At the ML-r²SCAN+rVV10 with HSE06 band edges level, the MnPt(001) (P4/mmm)/NiSi3P4(102) (I-42m) contact (remark: this method failed a lab check) shows a Schottky barrier height for electrons of 0.47 eV.